Machine-learning estimates, not calculations

A complex of N in place of one B atom and a Nb_B substitution in hexagonal BN was studied in ML-predicted HSE06, where its neutral binding energy equals 1.55 eV.